Machine-learning estimates, not calculations

{"formula": "ZrW₂ (110) (Fd3̄m)/Bi₂O₃ (010) (P2₁/c)", "xc": "ML-predicted r²SCAN+rVV10", "remark": "this method failed a lab check: work of separation", "ideal work of separation [J m-2]": 2.35}